compound	symmetry	method	efficiency of an ideal solar cell 0.5 μm thick by direct absorption [%]
monoclinic C10H8NiN2S2	C2/c	ML-r²SCAN+rVV10 shifted to the HSE06 gap	4
Fr3AgCr2O8	P-3m1	ML-r²SCAN shifted to the HSE06 gap	0